Surrogate-model predictions

* wurtzite GaN, complex of Mn replacing a Ga atom and a Se atom occupying a N site: ML-estimated HSE06 E_B (neutral) 2.47 eV
* ZrO2, As_i^+3, tetragonal: ML-HSE06 kinetic barrier to long-range diffusion 2.09 eV
* 4H-SiC, Cu on Si's site next to a vacancy of C: estimated HSE06 (remark: shallow levels aren't counted) 0/-1 ionization level above the VBM 1.66 eV
* diamond, N_i-O_i pair: estimated HSE06 charge-conserving binding energy for N_i(-1) + O_i(0) → N_i–O_i(-1) 2.77 eV
* Ge (Fd-3m), interstitial Cr in charge state +2, diamond-cubic: ML-HSE06 migration barrier 0.56 eV
* theta-Al2O3 (C2/m), N at a site normally held by O immediately neighbouring an interstitial Cl atom: estimated HSE06 (remark: shallow levels aren't counted) thermodynamic 0/-1 level above the valence band 3.77 eV
* tungstenite (WS2) (P63/mmc), Zr on W's site next to a vacancy of W: ML-predicted HSE06 energy lowering upon pairing, Zr_W(-2) + v_W(-1) → Zr_W–v_W(-3) 0.04 eV
* GaP (F-43m), -4 state of Ca on Ga moving with a neighbouring V_Ga, zinc-blende: ML-r2SCAN migration barrier 2.24 eV
* cubic Sc2O3 (Ia-3), La on Sc's site next to interstitial F: ML-estimated HSE06 (remark: shallow levels aren't counted) thermodynamic charge transition level (0/-1) from the valence band 1.26 eV
* zinc-blende ZnS, Cu_Zn-F_i complex: ML-predicted HSE06 charge-neutral pair binding energy 0.5 eV
* HfO2 (Pca21), substitutional Ti on the Hf sublattice beside Na at a Hf site: ML-predicted HSE06 binding energy of the -4 complex -0.34 eV
* bromellite (BeO), 1NN complex of As occupying one O site with a single Cu interstitial: ML-predicted HSE06 charge-conserving binding energy for As_O(-1) + Cu_i(-1) → As_O–Cu_i(-2) 0.6 eV
* ZnTe (F-43m), interstitial Ge atom carrying total charge 0, zinc-blende: estimated r2SCAN activation energy for migration 0.56 eV
* Si (Fd-3m), Al on interstitial sites [0], diamond-cubic: ML-r2SCAN migration barrier 1.39 eV
* argutite (GeO₂), complex formed by a Na interstitial and a vanadium interstitial: estimated HSE06 hybrid DFT (remark: shallow levels aren't counted) transition level below conduction band (+1/0) 0.17 eV
* 2H-WSe2, Nb-on-W substitution next to Nb occupying one W site: estimated HSE06 neutral complex dissociation energy -0.16 eV